Estimates for ideal, clean interfaces

* Pd₂₀Te₇(112̄0) (R3̄) on PtIn₂(110) (Fm3̄m): ML-r2SCAN+rVV10 work of interfacial separation 2.08 J m⁻²
* I-43m Pd16S7(110) on F-43m ScPdSb(110): ML-r2SCAN+rVV10 (remark: this method failed a lab check: work of separation) work of interfacial separation 2.66 J m⁻²
* RbSmO₂(101̄4) (R3̄m) on La₂O₂Se(011̄1) (P3̄m1): ML-r2SCAN+rVV10 work of interfacial separation 0.78 J m⁻²
* Fd-3m LaPt2(111) on Cmcm LaRh(010): ML-r2SCAN+rVV10 work of interfacial separation 2.11 J m⁻²
* PdSi(101) (Pnma) on AlPO₄(0001) (P3₁21): ML-r2SCAN+rVV10 (remark: this method failed a lab check: work of separation) work of interfacial separation 1.14 J m⁻²
* Co₂MnGa(100) (Fm3̄m) on VNi₃(001) (I4/mmm): ML-r2SCAN+rVV10 work of interfacial separation 5.29 J m⁻²
* R-3c Al2O3(01-12) on P-3m1 BaMg2P2(10-11): ML-r2SCAN+rVV10 work of interfacial separation 0.84 J m⁻²
* P-3m1 La2O2S(01-11) on R-3m NaLuS2(10-14): ML-r2SCAN+rVV10 work of interfacial separation 1.21 J m⁻²
* Sn-ended Ti₂SnC(0001)/AgMg(110) interface: ML-r2SCAN+rVV10 (remark: this method has passed no lab check, and failed one on pairs that react) work of separation (WoS) 1.77 J m⁻²
* Zn(0001) (P6₃/mmc) on Si(111) (Fd3̄m): ML-r2SCAN+rVV10 (remark: this method failed a lab check: work of separation) work of interfacial separation 1.81 J m⁻²
* TaN(101̄1) (P6̄m2) on HoRh(110) (Pm3̄m): ML-r2SCAN+rVV10 work of interfacial separation 3.5 J m⁻²
* P42/mnm IrO2(101) on Pm-3m LaZn(111): ML-r2SCAN+rVV10 work of interfacial separation 4.36 J m⁻²
* PdCu₃(110) (Pm3̄m) on Pm(0001) (P6₃/mmc): ML-r2SCAN+rVV10 work of interfacial separation 3.35 J m⁻²
* Ti-ended Ti₂SnC(0001)/Zn(0001) interface: ML-r2SCAN+rVV10 (remark: this method has passed no lab check, and failed one on pairs that react) work of separation (WoS) 3.3 J m⁻²
* Ni₃S₂(011̄2) (R32) on WC(112̄0) (P6̄m2): ML-r2SCAN+rVV10 work of interfacial separation 3.89 J m⁻²
* YAg(110) (Pm3̄m) on GdVO₄(110) (I4₁/amd): ML-r2SCAN+rVV10 (remark: this method failed a lab check: work of separation) work of interfacial separation 1.82 J m⁻²
* Ba₂CaWO₆(110) (I4/m) on Sr₂Nb₂O₇(010) (Cmc2₁): ML-r2SCAN+rVV10 work of interfacial separation 0.93 J m⁻²
* Zr₃O(101̄1) (R3̄c) on ZnAl₂Se₄(100) (I4̄): ML-r2SCAN+rVV10 (remark: this method failed a lab check: work of separation) work of interfacial separation 1.77 J m⁻²
* Al(111) (Fm3̄m) on CuAl(101̄) (C2/m): ML-r2SCAN+rVV10 work of interfacial separation 2.08 J m⁻²
* Ti₆O(0001) (P3̄1c) on Ru(0001) (P6₃/mmc): ML-r2SCAN+rVV10 work of interfacial separation 5.83 J m⁻²
* P63/mmc MoS2(0001) on R-3m CsICl2(01-12): ML-r2SCAN+rVV10 work of interfacial separation 0.21 J m⁻²
* LaRu₂(100) (Fd3̄m) on BaNbO₃(100) (Pm3̄m): ML-r2SCAN+rVV10 work of interfacial separation 2.18 J m⁻²
* HoHg(100) (Pm3̄m) on PbS(110) (Fm3̄m): ML-r2SCAN+rVV10 (remark: this method failed a lab check: work of separation) work of interfacial separation 2.38 J m⁻²
* NiAs(101̄1) (P6₃/mmc) on Al₄CO₄(010) (Cmc2₁): ML-r2SCAN+rVV10 (remark: this method failed a lab check: work of separation) work of interfacial separation 0.95 J m⁻²